Machine-learning estimates, not calculations

Nitrogen replacing a sulfur atom next to silicon in place of one molybdenum atom in 2H-MoS2 was studied in surrogate HSE06 (remark: shallow levels aren't counted), where its 0/-1 level relative to the VBM equals 0.21 eV. Within ML-HSE06, an extra, interstitial O atom beside Nb substituting for Al in α-Al2O3 (remark: shallow levels aren't counted) is found to have a +2/0 charge-state transition energy above the VBM of 2.81 eV.